Surrogate-model predictions

With ML-predicted r2SCAN+rVV10, we obtain for a Ba3SnO(110)/Sr3BiN(110) stack (remark: this method failed a lab check: work of separation) a work of separation of 1.44 J/m². Calculations on Sr(111) on MgB-ended MgB2(10−14) (aluminium diboride structure) with ML-predicted r2SCAN+rVV10 (remark: this method has passed no lab check, and failed one on pairs that react) yield a work of separation of 1.68 J/m². Calculations on a CoB(001)/Mg(10-10) stack with ML-predicted r2SCAN+rVV10 yield a work of separation of 3.62 J/m². With ML-predicted r2SCAN+rVV10, we obtain for P4/nmm NdOBr(001) on Cmce KO(111) a work of separation of 0.21 J/m². With ML-predicted r2SCAN+rVV10, we obtain for a PrCd(111)/Ba3P2O8(0001) stack (remark: this method failed a lab check: work of separation) a work of separation of 0.97 J/m². With ML-predicted r2SCAN+rVV10, we obtain for a Ti2GaC(10-10)/ZrW2(110) stack a work of separation of 3.75 J/m². With ML-predicted r2SCAN+rVV10, we obtain for the Ca(111)–Ni2Si(101) interface (remark: this method has passed no lab check, and failed one on pairs that react) a work of separation of 2.55 J/m². Calculations on a Ni(110)/Ni3Se2(01-12) stack with ML-predicted r2SCAN+rVV10 yield a work of separation of 3.4 J/m². Calculations on a PtGeSe(010)/Al4CO4(010) stack with ML-predicted r2SCAN+rVV10 yield a work of separation of 0.48 J/m². With ML-predicted r2SCAN+rVV10, we obtain for Cr(110) on Pt-ended PtCoO2(0001) (delafossite structure) (remark: this method has passed no lab check, and failed one on pairs that react) a work of separation of 6.51 J/m². With ML-predicted r2SCAN+rVV10, we obtain for Fm-3m ThP(100) on C2/m SrBi2O4(100) (remark: this method failed a lab check: work of separation) a work of separation of 0.73 J/m². Calculations on a TiNb3O6(10-11)/PbSe(110) stack with ML-predicted r2SCAN+rVV10 yield a work of separation of 0.93 J/m². With ML-predicted r2SCAN+rVV10, we obtain for a VB2(10-11)/Ru(10-11) stack a work of separation of 4.56 J/m². With ML-predicted r2SCAN+rVV10, we obtain for Fm-3m Rh2P(111) on P6222 NbSi2(10-11) a work of separation of 3.18 J/m². With ML-predicted r2SCAN+rVV10, we obtain for a HfB12(100)/ZrNi3(10-10) stack a work of separation of 4.75 J/m². Calculations on an Y3Ge5(001)/BaO(100) stack with ML-predicted r2SCAN+rVV10 (remark: this method failed a lab check: work of separation) yield a work of separation of 0.8 J/m². Calculations on a Hf3Te2(001)/PtSi(100) stack with ML-predicted r2SCAN+rVV10 yield a work of separation of 0.56 J/m². Calculations on a HfTe2(0001)/HfW2(111) stack with ML-predicted r2SCAN+rVV10 yield a work of separation of 1.95 J/m². With ML-predicted r2SCAN+rVV10, we obtain for a Hf3AlN(001)/Al2TiO5(010) stack (remark: this method failed a lab check: work of separation) a work of separation of 1.98 J/m². With ML-predicted r2SCAN+rVV10, we obtain for a TaIr3(110)/TiW(111) [bcc (111)] stack a work of separation of 6.7 J/m². With ML-predicted r2SCAN+rVV10, we obtain for a Hf3Ge2(110)/Mo5Si3(101) stack a work of separation of 4.6 J/m². With ML-predicted r2SCAN+rVV10, we obtain for a Cu2MgSiS4(110)/ZnSiN2(100) stack a work of separation of 0.79 J/m². Calculations on an Ag(110)/tetragonal YSi2(001) stack with ML-predicted r2SCAN+rVV10 yield a work of separation of 2.11 J/m². With ML-predicted r2SCAN+rVV10, we obtain for a Tb(0001)/ε-GaSe(0001) stack (remark: this method failed a lab check: work of separation) a work of separation of 1.72 J/m².